MgMnTe<sub>2</sub> [P3m1] by ML-HSE => predicted electronic band gap 2.99 eV
AgInF<sub>4</sub> [Cmcm] by ML-HSE => predicted electronic band gap 2.97 eV
SiBiTaO<sub>6</sub> [P4<sub>2</sub>nm] by ML-HSE => predicted electronic band gap 3.72 eV
ordered Mg<sub>0.6</sub>Cd<sub>0.4</sub>O [C2/m] by ML-HSE => predicted electronic band gap 3.05 eV